However they are worded, all statements below give machine-learned estimates of the named method's results, not calculations or measurements. Some random noise has been added.

The predicted neutral-pair binding energy (positive when the pair is more stable than its separate neutral parts) for the nearest-neighbour configuration of one Cd atom in place of a host Zn atom and P at a site normally held by Te in zinc-blende ZnTe, using ML-estimated HSE06, is 0.54 eV.
Note on the 1NN complex of the Ti_i defect with the Sb_N substitutional defect in Si3N4: complex binding energy (sum of the two neutral formation energies minus that of the neutral pair) with ML-estimated HSE06 is -0.22 eV.
For Se on the Si sublattice at the junction of Rh2Sn and Si(111) (remark: an idealized interface), we find the ML-estimated r2SCAN interfacial dopant segregation energy to be -1.7 eV.
In ML-estimated HSE06, the overall cluster binding energy (all species neutral, positive when more stable than the fully separated parts) associated with a vacant site bordered by three Se and one Te in substitutional positions in silicon is 10.8 eV.
Based on ML-estimated HSE06, the neutral-pair binding energy (positive when the pair is more stable than its separate neutral parts) for a defect pair in SiGe, ordered as zinc blende (the real alloy is random) with one O atom in place of a host Si atom next to Mn at a site normally held by Ge is estimated at 1.96 eV.
For the film-substrate work of separation (including relaxation, with the impurity remaining on the surface where it is more stable) of tugarinovite-type MoO2(100) covered first with 13.4 F atoms per square nanometre and then with Cu(111) (remark: not checked against measurements), ML-estimated r2SCAN yields 1.0 J/m².
With ML-estimated r2SCAN+rVV10, the work of separation (relaxed, with the impurity staying on whichever surface gives the lower energy) for the Pd(001)/baddeleyite-type HfO2(-111) interface after the addition of F at 11.5 atoms per nm² (remark: this method failed a lab check: a work of adhesion's change between two substrates) is 2.0 J/m².
The ML-estimated HSE06 prediction for the interstitial detachment energy (cost of moving the added interstitial far from the cluster, all species neutral) of Au at an interstitial site bound to a vacancy whose nearest neighbours include two N in germanium is 3.90 eV.
What does ML-estimated r2SCAN give for the dopant segregation energy of Al at a site normally held by Si at the interface of Si(110) with an overlayer of CoSi2 (remark: an idealized interface)? -1.4 eV.
When substitutional Cr on the Si site immediately neighbouring As occupying one O site in Si2N2O (Cmc21) is treated with ML-estimated HSE06, the pair binding energy (neutral charge states, negative if unbound) is about 1.88 eV.
Note on a defect pair in SiGe (F-43m) with Br on the Ge sublattice next to a single F interstitial: defect binding energy (pair and separate parts all uncharged, positive means bound) with ML-estimated HSE06 is 2.56 eV.
With ML-estimated r2SCAN, the minimum segregation energy (interface minus semiconductor interior, at the most favourable site) for Cr on Si(111) with substitutional C on the Si site at the interface (remark: an idealized interface) is -0.87 eV.
We consider the Zn_i defect at the interface of Si(110) with an overlayer of Mo3Si (remark: an idealized interface), for which the ML-estimated r2SCAN minimum segregation energy (interface minus semiconductor interior, at the most favourable site) is -2.1 eV.
Our ML-estimated r2SCAN estimate of the relaxed interfacial work of separation for Nb(110) in contact with anti-rutile-type Ti2N(111) across an interface containing H at 7.8 atoms per nm² (remark: not checked against measurements) is 2.8 J/m2.
For a system consisting of the Ti interstitial as a nearest neighbour of an extra Pt atom between lattice sites in 3C-SiC, the ML-estimated HSE06 binding energy (separated minus paired, all defects neutral) is 2.60 eV.
Entry for the C interstitial and C substituting for O on neighbouring sites in quartz-type GeO2: ML-estimated HSE06 binding energy (separated minus paired, all defects neutral) = 3.8 eV.
